aluminium oxychloride (AlOCl) (Pmmn, #59), F at the O position
functional: ML-DFT-HSE06
remark: further charges may be stable
(+1/0) donor level above the valence band: 6.16 eV